Estimates for ideal, clean interfaces

the Ta₅Si₃(211) [I4/mcm]/Mo₃Ge(100) [Pm3̄n] interface was studied in ML-estimated r2SCAN+rVV10, where its ideal work of separation equals 4.53 J m⁻².